Machine-learning estimates, not calculations

[surrogate r²SCAN+rVV10] tetragonal PbTiO₃(210) covered by orthorhombic BaZnF₄(010): separation work = 0.88 J/m^2
[surrogate r²SCAN+rVV10] P4/nmm AcOCl(001) on P42/mnm CoF2(100): separation work = 0.87 J/m^2
[surrogate r²SCAN+rVV10] cubic InSb(100) covered by rhombohedral MoS₂(0001): separation work = 0.28 J/m^2
[surrogate r²SCAN+rVV10] P42/nmc HfO2(100) on P41212 SiO2(100): separation work = 3.04 J/m^2
[surrogate r²SCAN+rVV10] P-3m1 Ba5Ta4O15(0001) on P63/mmc WSe2(0001): separation work = 0.38 J/m^2
[surrogate r²SCAN+rVV10] trigonal SrMg₂Bi₂(0001) covered by cubic Pd₃Sn(111) (remark: this method failed a lab check: work of separation): separation work = 1.43 J/m^2
[surrogate r²SCAN+rVV10] Sr(001) deposited on thortveitite-type Sc₂Si₂O₇(110) (remark: this method failed a lab check: a work of adhesion's change between two substrates): ideal work of separation (W_sep) = 0.71 J/m^2
[surrogate r²SCAN+rVV10] P-3m1 NiTe2(0001) on R3m ZrCl2(0001) (remark: this method failed a lab check: work of separation): separation work = 0.26 J/m^2
[surrogate r²SCAN+rVV10] cubic BaS(100) covered by orthorhombic P(010): separation work = 0.5 J/m^2
[surrogate r²SCAN+rVV10] hexagonal MoP(101̄1) covered by monoclinic MoTe₂(001): separation work = 1.35 J/m^2
[surrogate r²SCAN+rVV10] Pt₃Sn(111) deposited on rock salt-type NaCl(001) (remark: this method failed a lab check: a work of adhesion's change between two substrates): ideal work of separation (W_sep) = 0.39 J/m^2
[surrogate r²SCAN+rVV10] I4/m Nb21S8(110) on P6/mmm YCu5(10-10): separation work = 3.41 J/m^2
[surrogate r²SCAN+rVV10] P4/mcc NbTe4(111) on Imm2 SrSi6N8(010) (remark: this method failed a lab check: work of separation): separation work = 0.91 J/m^2
[surrogate r²SCAN+rVV10] monoclinic TaAs₂(201̄) covered by hexagonal Ti(101̄1): separation work = 4.56 J/m^2
[surrogate r²SCAN+rVV10] cubic YB₆(110) covered by pyrite-type PdAs₂(110): separation work = 1.99 J/m^2
[surrogate r²SCAN+rVV10] Cu(001) deposited on MoSi-ended A15-type Mo₃Si(001) (remark: this method has passed no lab check, and failed one on pairs that react): ideal work of separation (W_sep) = 3.4 J/m^2
[surrogate r²SCAN+rVV10] Ce(111) deposited on spinel-type ZnAl₂O₄(001) (remark: this method failed a lab check: a work of adhesion's change between two substrates): ideal work of separation (W_sep) = 1.9 J/m^2
[surrogate r²SCAN+rVV10] tetragonal Cs₂HgO₂(101) covered by tetragonal NbP(101) (remark: this method failed a lab check: work of separation): separation work = 0.34 J/m^2
[surrogate r²SCAN+rVV10] tetragonal Ti₅Si₄(001) covered by hexagonal AlB₂(101̄2): separation work = 3.3 J/m^2
[surrogate r²SCAN+rVV10] Pm-3m HoMg(110) on P4/mmm FePt(001): separation work = 3.84 J/m^2
[surrogate r²SCAN+rVV10] cubic InP(110) covered by cubic LaZn(110) (remark: this method failed a lab check: work of separation): separation work = 1.81 J/m^2
[surrogate r²SCAN+rVV10] hexagonal MoSe₂(0001) covered by cubic ScSb(100) (remark: this method failed a lab check: work of separation): separation work = 0.3 J/m^2
[surrogate r²SCAN+rVV10] tetragonal CaHCl(001) covered by orthorhombic BaZnOS(010): separation work = 0.41 J/m^2
[surrogate r²SCAN+rVV10] NaCl-type LiI(100) covered by fcc Cu(111) (remark: this method failed a lab check: work of separation): separation work = 0.46 J/m^2